Crystal; Space group; Case; Method; Remark; Result
Ga8As7P; F-43m; (331) surface; ML-r2SCAN+rVV10; -; surface formation energy 1.00 J/m^2
SrS3; P-421m; I on S's site; ML-DFT-HSE06; further charges may be stable; (0/−1) charge transition level above the VBM 1.56 eV
a-HfO2-Lu2O3-La2O3-Al2O3 (molar ratio 46.2:21.5:17.7:14.6); -; -; ML-DFT-r2SCAN; a learned potential made the glass; ε(0) 17.5
PbTi0.5Sn0.5O3/Y0.5La0.5ScO3 heterojunction on KTa0.5Nb0.5O3(001); -; -; an ML model of a dielectric-dependent hybrid with spin–orbit coupling; this method failed a lab check; electron barrier from PbSn0.5Ti0.5O3 into La0.5Y0.5ScO3 2.36 eV